Estimated by a model fitted to DFT

| Crystal | Functional | Remark | Work of separation [J/m²] |
|---|---|---|---|
| monoclinic Ni5Ge3 (100) on a tetragonal FeF2 (001) substrate | surrogate r²SCAN+rVV10 | this method failed a lab check: work of separation | 1.37 |
| cubic Ta (110) on a tetragonal ZnGeAs2 (110) substrate | surrogate r²SCAN+rVV10 | this method failed a lab check: work of separation | 2.86 |